Estimated by a model fitted to DFT

At the estimated r²SCAN+rVV10 level, cubic BaNbO3(110) grown on fcc silver(110) shows a work of separation (WoS) of 1.19 J/m^2.

According to estimated r²SCAN+rVV10, rock-salt lanthanum bismuthide (100) grown on monoclinic zinc tungstate (010) (remark: this method failed a lab check: work of separation) has a work of separation (WoS) of 1.29 J/m^2.

At the estimated r²SCAN+rVV10 level, the interface between rhodium(001) and Ti-ended 211 MAX-type Ti2AlN(0001) (remark: this method has passed no lab check, and failed one on pairs that react) shows an interfacial cleavage energy of 6.83 J/m^2.

At the estimated r²SCAN+rVV10 level, tetragonal barium tungstate (101) grown on rhombohedral aluminum carbide (0001) shows a work of separation (WoS) of 0.59 J/m^2.